Machine-learning estimates, not calculations

Task: estimate the ML-estimated HSE06 result for Ag on the Mg sublattice adjacent to substitutional In on the Mg site in MgO (Fm-3m).
Answer: binding energy, neutral complex from neutral partners 4.22 eV

Q: What does ML-predicted HSE06 give for S substituting for O in the first coordination shell of substitutional Li on the Al site in rhombohedral LaAlO3?
A: The complex binding energy for total charge +6 is 3.63 eV.

Q: What does estimated HSE06 give for a complex of Ca substituting for In and one N atom in an interstitial position at nearest-neighbour separation in bixbyite In2O3?
A: The binding energy (positive if they attract) (Ca_In(0) + N_i(+2) → Ca_In–N_i(+2)) is 1.63 eV.

Q: What does ML-HSE06 give for As occupying one Si site as a nearest neighbour of B substituting for Si in diamond cubic Si (Fd-3m)?
A: The neutral-state association energy is 1.51 eV.

Q: What does ML-predicted HSE06 give for a vacancy of O next to interstitial Cu in quartz (SiO2) (P3221)?
A: The binding energy (attraction positive) for v_O(+2) + Cu_i(+1) → v_O–Cu_i(+3) is -1.45 eV.

Task: estimate the estimated HSE06 result for substitutional Re on the C sublattice paired with Si replacing a C atom in 4H-SiC.
Answer: binding energy (positive if they attract) (Re_C(-1) + Si_C(0) → Re_C–Si_C(-1)) 0.2 eV

Task: estimate the ML-HSE06 result for the first-neighbour pair formed by the Re-on-Zr substitution and the Cu interstitial in monoclinic ZrO2 (P21/c).
Answer: binding energy of the pair in charge state +3 0.06 eV

Task: estimate the ML-HSE06 result for Se on O's site next to interstitial vanadium (V, which isn't a vacancy) in monoclinic HfO2 (P21/c).
Answer: pair binding energy for neutral defects (positive = bound) 0.52 eV

Task: estimate the estimated HSE06 result for Ag on Ga's site next to interstitial Mn in wurtzite GaN.
Answer: charge-conserving binding energy for Ag_Ga(0) + Mn_i(+2) → Ag_Ga–Mn_i(+2) 2.15 eV

Q: What does ML-estimated HSE06 give for Se at a site normally held by S next to one Ge atom in place of a host Mo atom in 2H-MoS2 (P63/mmc)?
A: The binding energy for all-neutral constituents is -0.05 eV.

Q: What does ML-predicted HSE06 give for Sn at an Al site next to a Li_i interstitial in wurtzite AlN?
A: The binding energy for all-neutral constituents is 2.38 eV.

Q: What does ML-HSE06 give for F replacing an O atom paired with a Co atom at an interstitial site in B4 ZnO?
A: The pair binding energy for a Fermi level at the valence band's top is -1.32 eV.

Q: What does ML-HSE06 give for the Sr_La substitutional defect and B on the La sublattice side by side in hexagonal La2O3?
A: The binding energy of the pair in charge state -1 is 0.21 eV.

Q: What does surrogate HSE06 give for substitutional La on the Zn site immediately neighbouring substitutional La on the Zn site in zinc-blende ZnSe?
A: The binding energy with pair and constituents neutral is -0.23 eV.

Q: What does ML-predicted HSE06 give for N in place of one O atom paired with Te at an O site in beta-Ga2O3 (C2/m)?
A: The binding energy of the neutral pair is 0.29 eV.

Q: What does ML-estimated HSE06 give for an extra, interstitial iron atom beside sodium on the aluminum site in α-Al2O3?
A: The binding energy for E_F pinned at the conduction band's bottom is 0.38 eV.

Q: What does ML-HSE06 give for a nearest-neighbor pair of gallium substituting for tungsten and barium in place of one tungsten atom in tungstenite (WS2) (P63/mmc)?
A: The energy released by the reaction Ba_W(0) + Ga_W(-1) → Ba_W–Ga_W(-1) is 1.21 eV.

Task: estimate the estimated HSE06 result for the Mg-on-Hf substitution as a nearest neighbour of a single Re atom replacing Hf in Hf0.5Zr0.5O2 in hafnia's polar orthorhombic form, with Hf and Zr in alternate (001) planes.
Answer: pair binding energy at total charge -4 -0.42 eV

Q: What does estimated HSE06 give for the nearest-neighbour configuration of the N interstitial and substitutional I on the C site in diamond?
A: The pair binding energy at total charge 0 is 3.09 eV.

Q: What does surrogate HSE06 give for a Ru_Ge substitution beside N in place of one Ge atom in zinc-blende SiGe (an ordered alloy)?
A: The binding energy for E_F pinned at the valence band's top is -0.01 eV.

Q: What does ML-HSE06 give for a C_i interstitial beside a S_P substitution in zinc-blende GaP (F-43m)?
A: The energy released by the reaction S_P(+1) + C_i(-1) → S_P–C_i(0) is 0.81 eV.

Q: What does ML-HSE06 give for the 1NN complex of Li at a site normally held by Ga with the O_i defect in In0.5Ga0.5As, with In and Ga in alternate (001) planes (the real alloy is mostly random)?
A: The binding energy of the neutral pair is 0.8 eV.

Q: What does ML-predicted HSE06 give for a complex of Zn substituting for Ge and interstitial Cr in rutile GeO2?
A: The E_B (neutral) is 6.4 eV.

Task: estimate the ML-HSE06 result for Ca on the Zn site beside a C_Zn substitution in zinc-blende ZnS (F-43m).
Answer: E_B (neutral) 0.55 eV